Throughout this document, values are a machine-learned model's estimates of what the named functional would produce, not calculations or measurements. Some random noise has been added.

The ML-estimated r2SCAN value of the interface segregation energy for an interface between HfSi and SiGe(001) containing As occupying one Si site (remark: an idealized interface) is about -0.7 eV.
ML-estimated r2SCAN segregation energy (negative when the best interface site is more stable than a site inside the semiconductor) for a single Fe interstitial at the Re/Si(001) interface (remark: an idealized interface): -2.5 eV.
The ML-estimated r2SCAN number for the best-site segregation energy of an interface between HfGe2 (C49) and Ge(001) containing Zr at an interstitial site (remark: an idealized interface) is about -2.48 eV.
The ML-estimated r2SCAN result for the bulk-to-interface segregation energy of one Cu atom in an interstitial position at the interface that Si(001) forms with Zr5Te4 (remark: an idealized interface) is -2.3 eV.
With exchange and correlation described by ML-estimated r2SCAN, the segregation energy per atom (most stable interface position minus a position inside the semiconductor) for In on the Si sublattice placed at the C49-TiSi2-on-SiGe(001) interface (remark: an idealized interface) is -0.8 eV.
